La2Al2Si (C2/c) by ML-r2SCAN => density 4.72 g/cm3
tetragonal double perovskite barium holmium tantalate by ML-r2SCAN => vibrational free energy F_vib at T = 100 K 48.0 meV atom⁻¹
rhombohedral BeGa4As4S (#160) by ML-r2SCAN => maximum longitudinal piezoelectric stress coefficient 0.27 C/m²
tetragonal Pt4Tc3Ir (#139) by ML-r2SCAN => transverse contraction ratio 0.279
rhombohedral KNdTe2 (#166) by ML-r²SCAN+rVV10 and r²SCAN => electron polaron binding energy 32 meV
CaSc2ZrO6 (R3) by ML-r²SCAN shifted to the HSE06 gap => refractive index n_c at 589 nm 1.97
HfZr12Al3 (P4/mmm) by ML-r2SCAN => elastic stiffness constant C66 70.6 GPa
Nb6Fe7Si7As (P63/mmc) by ML-r2SCAN => imaginary part of the interband dielectric function at 1.25 eV 35.1
tetragonal Sr2Bi (#139) by ML-r2SCAN => V/N 39.2 A^3/atom
tetragonal WRe (#131) by ML-r2SCAN => high-frequency edge of the phonon DOS 233 cm⁻¹
rhombohedral Ca6P3N (#148) by ML-HSE06 => estimated band gap with SOC 2.03 eV
orthorhombic Cu5PtO4(BO3)2 (#26) by ML-r²SCAN+SOC => conduction-band spin splitting Δ_c 0.2 meV
LaBi15W8O48 (P1) by ML-r²SCAN shifted to the HSE06 gap => long-wavelength refractive index 2.32
triclinic PbAu2F8 (#2) by ML-HSE06 => estimated band gap with SOC 3.50 eV
orthorhombic BaAg2AsSe4 (#23) by ML-r²SCAN+rVV10 => vibrational free energy F_vib at T = 200 K -21.1 meV atom⁻¹
Y3MnO6 (P-1) by ML-r2SCAN => electron polaron binding energy 271 meV
monoclinic NaInF4 (#14) by ML-r2SCAN => frequency of the most intense IR-active phonon 455 cm⁻¹
monoclinic V2Rh5Pt5 (#12) by ML-r2SCAN => imaginary part of the interband dielectric function at 1.25 eV 74
trigonal K2ThCl6 (#164) by ML-r²SCAN+rVV10 and r²SCAN => Fröhlich α (electrons) 17.9
Sn3Sb3BrCl2 (I41/a) by ML-r²SCAN+rVV10 => tensile modulus 27.7 GPa
monoclinic C11H16Ag4I4Pt4 (#13) by ML-r²SCAN+SOC => spin-splitting energy ΔE (VB) 0.00 meV
monoclinic Hf6Ni2Si (#12) by ML-r2SCAN => imaginary part of the interband dielectric function at 0.5 eV 81
Ta4AuAlC2 (P-6m2) by ML-r2SCAN => density 14.1 g/cm3
wurtz-stannite Ag2CdGeS4, 300 K by ML-r2SCAN => 50% quantile of the κ_L-weighted phonon frequency distribution 22.5 cm⁻¹